According to ML-r2SCAN shifted to the HSE06 gap, Li2O(SeO4) (space group Pnnm) has a Δn(589 nm) of 0.110. At the ML-r2SCAN+rVV10 level, Cs3 S4 V1 (space group Pnma) shows an electron effective mass along [001] of 4.6 m0.